These calculated values have been blurred a little, so none is exact

m-HfO₂, Ba–Sc complex (Ba_Hf–Sc_Hf) by approximate DFT-HSE06 (remark: the host may rearrange around Ba_Hf–Sc_Hf(0); the host may rearrange around Ba_Hf(+1); a lower state of Ba_Hf(+1) may be missing) -> binding energy of the complex for (Ba_Hf-Sc_Hf) (q = 0) from Ba_Hf (q = +1) + Sc_Hf (q = -1) (energy cost of separating the pair) 1.08 eV
4H-SiC, B–vacancy complex (B_Si–Va_C) by approximate DFT-HSE06 -> binding energy of the complex for (B_Si-Va_C) (q = -1) from B_Si (q = -1) + Va_C (q = 0) (energy cost of separating the pair) 0.71 eV